Machine-learning estimates, not calculations

According to ML-estimated HSE06, Cr migration by the interstitial mechanism in HfO2 (space group Pca21) (polar orthorhombic, charge +1) has a migration barrier of 2.63 eV.